Estimates for ideal, clean interfaces

At the ML-predicted r2SCAN+rVV10 level, I41md TaP(001) on Fm-3m ScAs(100) shows a work of separation per unit area of 2.71 J/m^2.
At the ML-predicted r2SCAN+rVV10 level, the Pt-terminated delafossite-structured PtCoO2(0001)–Mo(110) interface (remark: this method has passed no lab check, and failed one on pairs that react) shows an interface separation energy of 6.61 J/m^2.
According to ML-predicted r2SCAN+rVV10, the shcherbinaite-structured V2O5(001)–Sn(100) interface (remark: this method failed a lab check: a work of adhesion's change between two substrates) has an interface separation energy of 0.65 J/m^2.
At the ML-predicted r2SCAN+rVV10 level, ZrMo2(110) grown on LaTaO4(001) (remark: this method failed a lab check: work of separation) shows a work of separation per unit area of 2.2 J/m^2.
At the ML-predicted r2SCAN+rVV10 level, ZnSiO3(100) grown on cubic C(111) shows a work of separation per unit area of 1.47 J/m^2.
At the ML-predicted r2SCAN+rVV10 level, Ti2GaN(10-11) grown on Ti4O5(001) shows a work of separation per unit area of 2.21 J/m^2.
At the ML-predicted r2SCAN+rVV10 level, Ir(001) on AlF3(11−20) (rhombohedral trifluoride structure) (remark: this method failed a lab check: a work of adhesion's change between two substrates) shows an interface separation energy of 0.32 J/m^2.
According to ML-predicted r2SCAN+rVV10, TbHg(110) grown on LiPb(11-20) has a work of separation per unit area of 1.63 J/m^2.